# Approximate values from a learned model for materials that may not exist (not simulated directly)

## Ge3N4 (P31c), B on Ge's site
an ML model of the study of a defect (r²SCAN, against HSE06's band edges) results
remark: further charges may be stable
E_f(defect) at EF = (EV + EC)/2 for the most favorable chemical potentials: 1.7 eV